ML-DFT (r2SCAN) predicts that Pt₉Cu₈In₆La₃ in No. 161 has a formation energy of -0.59 eV per atom.
ML-r2SCAN with HSE06 band edges gives ZrPt₃ on AlGaAs₂ (001) (remark: this method failed a lab check) an electron barrier of 0.90 eV.
ML-PBE0 gives C₉H₇NOS₂ in No. 14 a predicted band gap of 3.90 eV.
ML-RPBE predicts that the (101̄2) surface of copper germanium telluride (Cu₂GeTe₃) in No. 164 has an adsorption energy of H by RPBE of 0.24 eV.
ML-r2SCAN+D3 gives amorphous Ge₄₅Se₂₆Si₂₀S₉ (remark: a learned potential made the glass) a predicted gap without tail states of 1.40 eV.
ML-HSE06 + SOC predicts that Si0.625Ge0.375/Si0.78125Ge0.125Sn0.09375 on Si0.625Ge0.375(110) (remark: this method failed a lab check) has an electron barrier from the first layer into the second of -0.17 eV.
ML-DFT (r2SCAN) predicts that Te at infinite dilution in yttrium (Y) in No. 191 has a heat of solution from its element of -2.12 eV.
ML-r2SCAN+rVV10 predicts that Sc(0001) on Nb2O5(100) (B-type pentoxide structure) (remark: this method failed a lab check) has a work of separation of 4.54 J/m².
ML-r2SCAN+rVV10 gives two-layer MgFe₂Se₆ (remark: this method failed a lab check) a work of separation of 0.390 J/m².
ML-r2SCAN+rVV10 gives chromium trisulfide (CrS₃) in No. 14 an electron effective mass of 1.33 electron masses.
ML-DFT (r2SCAN) gives CsBr₂F₇ in No. 14 a formation energy of -1.41 eV per atom.
ML-DFT (r2SCAN) gives Fe₂RhSc (211) in No. 62 a surface energy of 2.04 J/m².
ML-r2SCAN+D3 gives amorphous Te₄₈As₂₁Si₁₇Ge₁₄ (remark: a learned potential made the glass) a formation energy of 0.07 eV/atom.
ML-DFT (r2SCAN) gives amorphous SnO₂-GeO₂-Al₂O₃ (molar ratio 59.7:35.6:4.7) (remark: a learned potential made the glass) a static dielectric constant of 12.1.
ML-DFT (r2SCAN) predicts that TcLaNa₂O₆ in No. 4 has a predicted band gap of 1.73 eV.
ML-r2SCAN+rVV10 predicts that bilayer GaOBr (remark: this method failed a lab check) has a work of separation of 0.215 J/m².
ML-r2SCAN+rVV10 gives bilayer ZnGa2S4 (remark: this method failed a lab check) a work of separation of 0.383 J/m².
ML-r2SCAN+rVV10 predicts that Au₂MnCsS₂ in No. 12 has an electron effective mass of 0.90 electron masses.
ML-r2SCAN+rVV10 gives C2/m Ni3Sn4(100) on Pnma LaRhO3(100), fit 2 (remark: this method failed a lab check) a work of separation of 2.30 J/m².
ML-r2SCAN+rVV10 gives SnCd₁₄Se₁₆ in No. 8 (remark: without LO-TO splitting) a highest zone-center phonon of 222 cm⁻¹.
an ML model of a dielectric-dependent hybrid + SOC predicts that the β-Al₀.₂₅In₀.₅Ga₁.₂₅O₃/β-In₀.₂₅Al₀.₇₅GaO₃ heterojunction grown on β-Ga₂O₃(001) (remark: this method failed a lab check) has a hole barrier from the first layer into the second of 0.22 eV.
an ML model of the study of a defect (r2SCAN, against HSE06's band edges) gives hydrogen at an interstitial site in ordered AgAl₅Se₀.₄S₇.₆ in No. 5 (remark: further charges may be stable) a defect's formation energy in mid-gap, under the growth that favours it of 1.43 eV.
ML-RPBE gives the (221) surface of Mo2RuB2 in Pnnm an adsorption energy of O by RPBE of -0.99 eV.
ML-DFT (r2SCAN) gives amorphous SiO2/HfO2 with an oxide layer of 50% U and 50% Zr (remark: a learned potential made the glass; this method failed a lab check; the HfO2 is largely crystalline) a threshold shift of -0.174 V.
ML-DFT (r2SCAN) gives HfSn₂O₆ in No. 162 a mean lattice thermal conductivity with one isotope of each element at 300 K by the Boltzmann equation in r2SCAN of 20.8 W/(m K).
ML-r2SCAN+rVV10 with HSE06 band edges predicts that Fd-3m La2Hf2O7(110) on Pm-3m SrZrO3(110) has a valence offset (film less substrate) of 0.01 eV.
ML-r2SCAN+rVV10 predicts that Sb (0001) bonded to ZnGa₂O₄ (001) (remark: this method failed a lab check) has a work of separation of 0.48 J/m².
ML-DFT (r2SCAN) gives Ni₇Ga₉Mn₃Mg₂₁ (210) in No. 127 a work function of 3.73 eV.
ML-DFT (r2SCAN) predicts that Fe2Ni8Cu in C2/m has a plasma frequency of 5.57 eV.
ML-r2SCAN+U gives Al₂NiSiO₆ in No. 146 a predicted band gap of 4.31 eV.
ML-DFT (r2SCAN) predicts that V₂TiAg₂S₆ (110) in No. 12 has an ionization energy of 5.58 eV.
ML-r2SCAN+rVV10 with HSE06 band edges predicts that Pnma TlAgTe (101)/P6₃mc GaN (112̄0) has a valence offset (film less substrate) of 1.44 eV.